Surrogate-model predictions for materials that may not exist (not first-principles results):

With ML-r2SCAN meta-GGA, we obtain for TaCr₂FeNi₂B₃ [Pnma] an intraband plasma frequency of 1.7 eV. Calculations on Sc₆SiSe₂S₃ [C2/m] with ML-r2SCAN meta-GGA yield an intraband plasma frequency of 3.9 eV. Calculations on ordered Ba₁.₅Ca₀.₅Si [Ibam] with ML-r2SCAN meta-GGA yield an intraband plasma frequency of 0.4 eV. With ML-r2SCAN meta-GGA, we obtain for CaLa₄Ga₄Cu₃PdPt₃ [P3m1] an intraband plasma frequency of 3.5 eV.